1. LiSc3S4 in R-3m: ML-r²SCAN+rVV10 heat of formation -2.1 eV/atom